# Properties predicted by machine learning for materials that may not exist

Crystal & Symmetry & Case & Functional & Result \\
\hline
Ge2TeS2 & No. 9 & 300 K & ML-r2SCAN+rVV10 & lattice thermal conductivity without isotope scattering 0.55 W/(m K) \\
Cu2FeGeSe4 & I-42m & at 300 K & ML-r2SCAN+rVV10 & lattice thermal conductivity without isotope scattering 7.0 W/(m K) \\
Rb2ThIrO6 & No. 146 & temperature: 300 & ML-r²SCAN & mean κ_lat at 300 K with no phonon–isotope scattering (r2SCAN phonon BTE) 2.38 W/(m K) \\
Ag2AlBSe4 & No. 82 & - & ML-r²SCAN & mean κ_lat at 300 K with no phonon–isotope scattering (r2SCAN phonon BTE) 0.70 W/(m K) \\
W3OsS8 & No. 187 & - & ML-r2SCAN+rVV10 & mean κ_lat at 300 K with no phonon–isotope scattering (r2SCAN phonon BTE) 121 W/(m K) \\
Lu4Zr3O12 & No. 1 & 300 K & ML-r²SCAN & lattice thermal conductivity without isotope scattering 3.4 W/(m K) \\
Li4Th3ZnP6 & No. 220 & temperature: 300 & ML-r²SCAN & mean κ_lat at 300 K with no phonon–isotope scattering (r2SCAN phonon BTE) 3.4 W/(m K) \\
Hg6AsPCl2O8 & No. 7 & - & ML-r²SCAN & mean κ_lat at 300 K with no phonon–isotope scattering (r2SCAN phonon BTE) 0.55 W/(m K) \\
Bi3Te3BrO & No. 4 & - & ML-r2SCAN+rVV10 & mean κ_lat at 300 K with no phonon–isotope scattering (r2SCAN phonon BTE) 0.86 W/(m K) \\
ZnGeF6 & No. 148 & 300 K & ML-r2SCAN+U & lattice thermal conductivity without isotope scattering 5.6 W/(m K) \\
Mn3Cr2V(PO4)6 & No. 1 & 300 K & ML-r2SCAN+U & lattice thermal conductivity without isotope scattering 2.26 W/(m K) \\
Er2S3 & No. 36 & - & ML-r²SCAN & mean κ_lat at 300 K with no phonon–isotope scattering (r2SCAN phonon BTE) 3.4 W/(m K) \\
ThMgAsN & R-3m & - & ML-r²SCAN & mean κ_lat at 300 K with no phonon–isotope scattering (r2SCAN phonon BTE) 8.6 W/(m K) \\
HfZr3Sb8Ir2Pt7 & No. 121 & 300 K & ML-r²SCAN & lattice thermal conductivity without isotope scattering 6.5 W/(m K) \\
DyNbO4 & P2/c & at 300 K & ML-r²SCAN & lattice thermal conductivity without isotope scattering 6.4 W/(m K) \\
RhGe & No. 198 & - & ML-r2SCAN+rVV10 & mean κ_lat at 300 K with no phonon–isotope scattering (r2SCAN phonon BTE) 4.9 W/(m K) \\